Estimates from a network trained on simulations for materials that may not exist

Co3S4Ta in R3m, No. 160, single Co ↔ Ta site swap, charge: 0 by ML-r²SCAN+rVV10 -> energy to exchange two nearby atoms 2.24 eV
Pm-3m ScAl3(111) on Cmc21 Si2N2O(100) by ML-r²SCAN+rVV10 with HSE06 band edges (remark: this method failed a lab check) -> electron barrier 3.47 eV
nickel nitride (0001) contact to cubic germanium telluride (100) by ML-r²SCAN+rVV10 with HSE06 band edges (remark: this method failed a lab check) -> electron barrier 0.30 eV
(Al2O3)0.653(BaO)0.231(GeO2)0.116 glass by ML-r²SCAN+rVV10 (remark: a learned potential made the glass) -> formation energy -3.12 eV/atom
LaRu2/AlGaN2(0001) Schottky junction by ML-DFT-r2SCAN -> interface energy 0.39 J/m²
film of molybdenum phosphide (10-11) on calcium tungstate (001) by ML-r²SCAN+rVV10 (remark: this method failed a lab check) -> work of separation 1.00 J/m²
film of ruthenium monosilicide (110) on germanium monosulfide (100) by ML-r²SCAN+rVV10 (remark: this method failed a lab check) -> work of separation 1.19 J/m²
strontium stannate–lanthanum scandate heterointerface (substrate: Ba0.5Pb0.5SnO3(001)) by an ML model of a dielectric-dependent hybrid with spin–orbit coupling (remark: this method failed a lab check) -> hole barrier from the first layer into the second -0.58 eV
As4S3Te3 in P1, No. 1 by ML-r²SCAN+rVV10 (remark: without LO-TO splitting) -> top optical phonon 339 cm-1
Cs2KTe4U in P2/m, No. 10 by ML-DFT-HSE06 -> estimated band gap 0.97 eV
Lu5Si3 on β-Ga2O3(-201) by ML-DFT-r2SCAN -> interface energy -5.08 J/m²
F-43m HoNiSb(110) on P42/nmc ZrO2(100) by ML-r²SCAN+rVV10 with HSE06 band edges (remark: 4f levels left out) -> valence offset (film less substrate) 4.30 eV